| compound | symmetry | case | method | remark | result |
|---|---|---|---|---|---|
| Pd2SnS12 | P-1, #2 | Ni at the Sn position (Ni(Sn)) | ML-r²SCAN+rVV10 with HSE06 band edges | further charges may be stable | (0/+1) defect level above the top of the valence band 0.2 eV |
| TiN(001) on Nb2O5(110) (B-type pentoxide structure) | - | - | ML-r²SCAN+rVV10 with HSE06 band edges | - | barrier height Φ_Bn 0.5 eV |